Values estimated by a neural network for possibly hypothetical materials (not first-principles results):

## Mg2RhGa3 (P6_3/mmc)
ML-r2SCAN results
heat of formation: -0.42 eV atom⁻¹

## I-42d silver indium sulfide (101) deposited on Pnma strontium hafnate (010)
ML-r2SCAN+rVV10 results
remark: this method failed a lab check
work of interfacial separation: 1.00 J/m²

## Na2Ag2TiTe4 (Cm)
ML-r2SCAN+rVV10 results
effective mass of holes: 0.65 mₑ

## BiGa2IrO8 (Cmmm)
ML-HSE06, on the structure from r2SCAN+U results
high-frequency dielectric constant: 6.20

## BaLa3Fe3Ni (C2)
ML-r2SCAN results
remark: without LO-TO splitting
highest Γ-point phonon frequency: 249 cm-1

## amorphous W-Sn-O (cation ratio W:Sn = 74:26)
ML-r2SCAN+rVV10 results
remark: a learned potential made the glass
density (d): 5.68 g/cm^3

## Zr (P6_3/mmc), (0001) surface
ML-r2SCAN+rVV10 results
vacuum work function: 4.32 eV

## rhodium(111)/ML molybdenum diselenide
ML-r2SCAN+rVV10 with HSE06 band edges results
remark: this method failed a lab check
n-type Schottky barrier: 0.92 eV